Cd2GaCuTe2S2 (P-1), Ga on Cu's site, in the growth that favours it most by ML-r²SCAN with HSE06 band edges (remark: further charges may be stable) -> defect formation energy at mid-gap 1.04 eV
cubic CdS(110) grown on cubic RuAl(110) by ML-r²SCAN+rVV10 (remark: this method failed a lab check) -> interface separation energy 2.10 J m-2
VRh on a ZnTe(110) substrate by ML-r²SCAN -> specific interfacial energy 0.85 J m-2
CoBiSr$_{2}$O$_{6}$ (I4/m) by ML-r²SCAN+U and HSE06 -> electronic dielectric constant 5.41
BaGeSe3 (Pnma), F on Se's site, in the growth that favours it most by ML-r²SCAN with HSE06 band edges (remark: further charges may be stable) -> defect formation energy at mid-gap 1.07 eV
In$_{2}$Ca$_{3}$As$_{4}$ (C2/c), calcium on the indium site by ML-HSE (remark: further charges may be stable) -> trap level E$_{t}$ − E$_{v}$ (0/-) 0.00 eV
BiEuPd$_{3}$KSb$_{3}$ (P3m1) by ML-r²SCAN -> heat of formation -0.66 eV atom⁻¹
Ba2Te2S5 (P-1) by ML-r²SCAN+rVV10 -> shear modulus G 11.2 GPa
Ba2Sc2O5 (Pnma), (011) surface, from the bulk band edges by ML-r²SCAN -> E$_{vac}$ − E$_{VBM}$ 3.87 eV
WTi$_{2}$SrN$_{4}$O$_{2}$ (P-4m2) by ML-r²SCAN -> average LTC at 300 K excluding isotope scattering, from r2SCAN Boltzmann transport calculations 5.2 W/(m K)
NiCo$_{2}$ (Cmcm) by ML-GGA-PBEsol -> bulk resistivity at room temperature 2.34 μΩ cm
amorphous 79.6SiO$_{2}$·18.4MgO·2B$_{2}$O$_{3}$ by ML-r²SCAN+rVV10 (remark: a learned potential made the glass) -> formation energy relative to the pure elements -2.95 eV atom⁻¹